These calculated values have been blurred a little, so none is exact

When the 1NN complex of N on the O sublattice with the O vacancy in θ-Al2O3 is calculated with approximate HSE06 (remark: a lower state of N_O–v_O(+2) may be missing), the thermodynamic charge transition level (+2/+1) from the valence band is 1.63 eV.

When the In-on-Ga substitution paired with one Cu atom in place of a host Ga atom at nearest-neighbour distance in zinc-blende GaAs [F-43m] is calculated with approximate HSE06, the binding energy (positive if they attract) (between neutral defects) is -0.13 eV.

When mobile interstitial Cl with charge -1 in zinc-blende InP is calculated with approximate HSE06, the migration enthalpy (in all three dimensions) is 0.96 eV.

We ran approximate r2SCAN on interstitial F diffusion in TiO2 [I41/amd] (anatase, charge +1) (remark: At the highest saddle the closed shell isn't the lowest electronic state) and found that its migration energy (within the (0 0 1) plane) is 3.28 eV.